Estimated by a model fitted to DFT

cubic TiW(100) [bcc (100)] on SiC(111)A [F-43m] | ML-predicted r2SCAN+rVV10 (remark: this method failed a lab check: work of separation) | work of separation: 5.24 J m-2
Fm-3m Pt(111) on Pm-3m CuAu3(110) | ML-predicted r2SCAN+rVV10 | work of separation: 3.05 J m-2
cubic TiRu(110) on orthorhombic Ru2Si(100) | ML-predicted r2SCAN+rVV10 | work of separation: 4.94 J m-2
orthorhombic FeB(110) on orthorhombic BaCu2Se2(001) | ML-predicted r2SCAN+rVV10 (remark: this method failed a lab check: work of separation) | work of separation: 1.95 J m-2
tetragonal Ta3B2(100) on tetragonal LaCuOS(001) | ML-predicted r2SCAN+rVV10 (remark: this method failed a lab check: work of separation) | work of separation: 3.4 J m-2
P63/mmc Hf(10-11) on I4/mcm Mo5Ge3(101) | ML-predicted r2SCAN+rVV10 | work of separation: 4.21 J m-2
P-62m Pd2Si(11-21) on P63/mmc Zr(0001) | ML-predicted r2SCAN+rVV10 | work of separation: 3.8 J m-2
hexagonal FeSn(0001) on cubic Cu(100) | ML-predicted r2SCAN+rVV10 | work of separation: 3.13 J m-2
cubic VTc(110) on tetragonal CuBS2(103) | ML-predicted r2SCAN+rVV10 (remark: this method failed a lab check: work of separation) | work of separation: 2.19 J m-2
cubic Ti2C(100) on orthorhombic ZrSi(010) | ML-predicted r2SCAN+rVV10 | work of separation: 2.89 J m-2
Fd-3m LaNi2(111) on R-3m Sb(0001) | ML-predicted r2SCAN+rVV10 | work of separation: 1.6 J m-2
hexagonal Zr5Ge3(0001) on cubic Pt(100) | ML-predicted r2SCAN+rVV10 | work of separation: 5.8 J m-2
cubic Ta(110) on cubic PtAl(110) | ML-predicted r2SCAN+rVV10 | work of separation: 4.13 J m-2
monoclinic CoGe(001) on cubic CeO2(111) | ML-predicted r2SCAN+rVV10 (remark: this method failed a lab check: work of separation) | work of separation: 1.71 J m-2
interface between Zn(0001) and δ-MoN-structured MoN(10−10) | ML-predicted r2SCAN+rVV10 (remark: this method has passed no lab check, and failed one on pairs that react) | work of separation: 1.35 J m-2
TiN(001) on B-ended NbB2(0001) (aluminium diboride structure) | ML-predicted r2SCAN+rVV10 (remark: this method has passed no lab check, and failed one on pairs that react) | work of separation: 2.08 J m-2
cubic YNi2(100) on cubic NbN(100) | ML-predicted r2SCAN+rVV10 | work of separation: 2.46 J m-2
cubic YMg(110) on orthorhombic MgGeN2(010) | ML-predicted r2SCAN+rVV10 (remark: this method failed a lab check: work of separation) | work of separation: 2.41 J m-2
cubic Ni3Si(100) on rhombohedral IrF3(10-11) | ML-predicted r2SCAN+rVV10 (remark: this method failed a lab check: work of separation) | work of separation: 2.68 J m-2
hexagonal Hf(10-10) on tetragonal ThSiO4(110) | ML-predicted r2SCAN+rVV10 (remark: this method failed a lab check: work of separation) | work of separation: 2.03 J m-2
orthorhombic Ga(111) on cubic Ag(100) | ML-predicted r2SCAN+rVV10 | work of separation: 1.89 J m-2
rhombohedral Ni3Se2(01-12) on cubic Nb(110) | ML-predicted r2SCAN+rVV10 | work of separation: 2.98 J m-2
hexagonal Zr(10-10) on hexagonal Nb3S4(10-10) | ML-predicted r2SCAN+rVV10 | work of separation: 2.58 J m-2
rhombohedral Ni3Se2(10-11) on cubic RuTe2(100) | ML-predicted r2SCAN+rVV10 (remark: this method failed a lab check: work of separation) | work of separation: 0.7 J m-2
hexagonal LiPd(0001) on cubic LaCd(100) | ML-predicted r2SCAN+rVV10 | work of separation: 3.33 J m-2
cubic YAg(100) on cubic V3Sb(100) | ML-predicted r2SCAN+rVV10 | work of separation: 3.22 J m-2
tetragonal Sn(100) on cubic Pt(110) | ML-predicted r2SCAN+rVV10 | work of separation: 3.7 J m-2
cubic YNi2(110) on tetragonal Pt2Si(112) | ML-predicted r2SCAN+rVV10 | work of separation: 3.77 J m-2
cubic LaH2(111) on cubic KH(100) | ML-predicted r2SCAN+rVV10 (remark: this method failed a lab check: work of separation) | work of separation: 0.36 J m-2
orthorhombic CaZrO3(010) on rhombohedral ZrCl2(0001) | ML-predicted r2SCAN+rVV10 | work of separation: 0.34 J m-2
orthorhombic ScGe(010) on hexagonal Tl(0001) | ML-predicted r2SCAN+rVV10 | work of separation: 1.17 J m-2
cubic YbPd(110) on cubic Cu3TaSe4(110) | ML-predicted r2SCAN+rVV10 (remark: this method failed a lab check: work of separation) | work of separation: 1.62 J m-2